Neural-network predictions for real and hypothetical materials (not calculations).

Within ML-DFT (r2SCAN), Sc₃La₂Si₅ (Ibam, No. 72) is found to have a bulk modulus of 86 GPa. Sm₃In₃Cu₇Si₂Sn₆ (R3̄m, No. 166) was studied in ML-DFT (r2SCAN), where its bulk modulus equals 85 GPa. CdAl₄Sc₂Sb₅Te₅Se (I4̄, No. 82) was studied in ML-DFT (r2SCAN), where its bulk modulus equals 40.7 GPa. Within ML-DFT (r2SCAN), Ti₈TaY₂Ge₃N₅ (P3̄m1, No. 164) is found to have a bulk modulus of 172 GPa. Within ML-DFT (r2SCAN), ZnNiEu (P6̄2m, No. 189) is found to have a bulk modulus of 64 GPa. Within ML-DFT (r2SCAN), Hf₄AgEr (P3m1, No. 156) is found to have a bulk modulus of 95 GPa. Within ML-DFT (r2SCAN), SnMg₆Se₈ (Fm3̄m, No. 225) is found to have a bulk modulus of 56 GPa. Co₆In (Cmcm, No. 63) was studied in ML-DFT (r2SCAN), where its bulk modulus equals 160 GPa.